amorphous 84.4SnO2·12.1B2O3·3.5P2O5
functional: ML-r2SCAN
remark: a learned potential made the glass
low-frequency dielectric constant: 12.2

amorphous 44.2HfO2·25.4ZrO2·10.5Y2O3·19.9TeO2
functional: ML-r2SCAN
remark: a learned potential made the glass
low-frequency dielectric constant: 19.3

a-Si68H32 (ρ = 1.854 g/cm³)
functional: ML-r2SCAN
remark: a learned potential made the glass
low-frequency dielectric constant: 10.3

amorphous Si86Mg14 oxynitride with 50% N
functional: ML-r2SCAN
remark: a learned potential made the glass
low-frequency dielectric constant: 7.18